Within ML-DD-RSH-CAM, a N dopant on an O site (NO) in novgorodovaite (Ca$_{2}$(C$_{2}$O$_{4}$)Cl$_{2}$·2H$_{2}$O) (remark: further charges may be stable) is found to have a transition level above valence band (+1/0) of 4.20 eV. the (42$\bar{3}$) AgTe$_{8}$Mo$_{8}$ surface (C2, #5) was studied in ML-r2SCAN meta-GGA, where its surface energy equals 0.28 J/m2. Within ML-r2SCAN meta-GGA, CaBiRhO$_{6}$ (R3, #146) (T/K = 300) is found to have an isotopically pure lattice thermal conductivity of 4.9 W/(m K). the orthorhombic PtSi(100)/hexagonal WC(10$\bar{1}$0) interface, lattice match 2 was studied in ML-r2SCAN+rVV10 (remark: this method failed a lab check), where its work of separation equals 3.33 J/m². Within ML-r2SCAN meta-GGA, ScNi5Zn7 (Imm2) is found to have a bulk modulus of 136 GPa. Within ML-HSE06 on a learned potential's paths, diffusion of interstitial Ti in ZrTi$_{4}$WO$_{13}$ (C2/m, #12) (ion charge: 2, path: the easiest) is found to have a migration barrier of 1.73 eV. Within ML-r2SCAN+U+rVV10, C$_{6}$H$_{12}$N$_{2}$CuO$_{6}$ (P2$_{1}$, #4) is found to have a hole mass of 12.9 m_e. the (10$\bar{1}$0) PbUCl$_{6}$ surface (P$\bar{3}$1c, #163) (from the bulk band edges) was studied in ML-r2SCAN+U+rVV10, where its ionization energy equals 6.79 eV. Within ML-r2SCAN with HSE06 band edges, PdSn3 on c-BN(001) (remark: this method failed a lab check) is found to have an electron barrier of 3.29 eV. Within ML-r2SCAN meta-GGA, La2CuSi3 (C2/m) is found to have a shear modulus of 63 GPa. Within ML-r2SCAN+rVV10, monolayer phosphorene supported on ZrTe$_{2}$ is found to have a unrelaxed work of separation of 0.28 J/m². the interface between Zn(0001) and TaSi$_{2}$(11$\bar{2}$1) was studied in ML-r2SCAN+rVV10 (remark: this method failed a lab check), where its work of separation equals 2.07 J/m². Within ML-HSE06 + spin-orbit coupling, Zn0.0625Cd0.9375Te/Cd0.875Mg0.125Te on CdTe(110) (remark: this method failed a lab check) is found to have a hole barrier from the first layer into the second of 0.08 eV. Within ML-r2SCAN meta-GGA, Sc$_{4}$MnSb$_{3}$Te (P$\bar{3}$m1, #164) is found to have a shear modulus of 38.0 GPa. a film of crystalline TaZrN$_{2}$ on HfO$_{2}$ was studied in ML-r2SCAN meta-GGA (remark: a learned potential made the glass), where its unrelaxed work of separation equals 1.23 J/m². bilayer TiTeS was studied in ML-r2SCAN+rVV10 (remark: this method failed a lab check), where its work of separation equals 0.319 J/m². Fe$_{8}$CoP (P6$_{3}$/mmc, #194) was studied in ML-r2SCAN, quasi-harmonic to first order, where its mean linear thermal expansion at 300 K by r2SCAN equals 12.6 10⁻⁶/K. A dilute Ge solute in face-centered cubic Pd was studied in ML-r2SCAN meta-GGA, where its heat of solution from its element equals -1.45 eV. MgFeCo$_{2}$C (P4/mmm, #123) was studied in ML-r2SCAN meta-GGA, where its predicted band gap equals 0.00 eV. Mn and Rh on each other's sites in Rh$_{4}$Mn$_{3}$ (P6/mmm, #191) (charge: 0) was studied in ML-r2SCAN meta-GGA, where its energy to exchange two nearby atoms equals 0.29 eV. Within ML-r2SCAN meta-GGA, the (111) Ca$_{2}$LiN surface (Cmcm, #63) is found to have a work function of 2.67 eV. TiNi3Te4PbSe6 (Aea2) was studied in ML-PBEsol + spin-orbit coupling, where its phonon-limited resistivity at 300 K equals 93 μΩ cm. Within ML-r2SCAN meta-GGA, K$_{3}$CaHAs$_{2}$O$_{8}$ (C2/m, #12) is found to have a static dielectric constant of 9.1. Ca$_{3}$Fe$_{3}$Sn$_{2}$O$_{13}$ (P1, #1) was studied in ML-r2SCAN meta-GGA, where its electronic permittivity by r2SCAN equals 7.52.